Compound; Symmetry; System; Method; Remark; Result
Ni3Ir on amorphous HfO2; -; -; ML-DFT-r2SCAN; a learned potential made the glass; unrelaxed work of separation 2.09 J/m²
Mg3As6P4S2; C2221, No. 20; -; ML-DFT-r2SCAN; -; bulk modulus 46.5 GPa
Fe2La2BaO7; P42/mnm, No. 136; oxygen monovacancy (V_O); ML-DD-RSH-CAM; further charges may be stable; transition level above valence band (+1/0) 3.63 eV
amorphous Si61Al29B10 oxide; -; -; ML-DFT-r2SCAN; a learned potential made the glass; static dielectric constant 4.53